ML-DFT (r2SCAN) gives CdZnS2 (space group R3m) a highest phonon frequency of 335 cm-1. ML-r²SCAN+rVV10 gives Cs2CS3 (space group C2/c, #15) a highest phonon frequency of 1038 cm-1.